# Values estimated by a neural network for materials that may not exist (not simulated directly)

When Ta6CoSi2O20 [P-1] is calculated with ML-HSE06 (remark: without LO-TO splitting), the highest optical phonon frequency at Γ is 1071 cm^-1.
When CuAl5O9 [P-3] is calculated with ML-r²SCAN (remark: without LO-TO splitting), the highest optical phonon frequency at Γ is 797 cm^-1.
We ran ML-r2SCAN+rVV10 on Al2Pd4O11 [P-1] and found that its lattice contribution to the thermal conductivity at 300 K (directional average, single isotope per element, r2SCAN + BTE) is 28.3 W/m-K.
We ran ML-r2SCAN with HSE06 band edges on the InGaAs2(001)/MoAl5 interface (remark: this method failed a lab check) and found that its E_c − E_F at the interface is -0.18 eV.
When monolayer HfSe2 on PdTe2 is calculated with ML-r2SCAN+rVV10 with HSE06 band edges (remark: this method failed a lab check), the E_c − E_F at the interface is 0.27 eV.
When K2Se(110)/Sm2O2Se(01-11) is calculated with ML-r2SCAN+rVV10 (remark: this method failed a lab check), the work of separation (WoS) is 0.44 J/m^2.
We ran ML-r2SCAN with HSE06 band edges on the AlN(0001)/TiIr3 interface (remark: this method failed a lab check) and found that its E_c − E_F at the interface is 3.18 eV.
When PoCo2(HPO3)3 [Cm] is calculated with ML-r2SCAN+U, the predicted band gap is 2.35 eV.
When the (010) face of Dy2Co2Ag [Cmmm] is calculated with ML-r²SCAN, the work function φ is 3.90 eV.
We ran ML-LDA on ScHf3Fe4Ge4 [F222] and found that its B_0 is 169 GPa.
We ran ML-r²SCAN on a-Si0.79Ba0.12Te0.05Al0.04OxNy (N/(N+O) = 0.22) (remark: a learned potential made the glass) and found that its static dielectric constant is 6.87.
When As2Te3(201)/MgCu2(100) is calculated with ML-r2SCAN+rVV10 (remark: this method failed a lab check), the work of separation (WoS) is 1.59 J/m^2.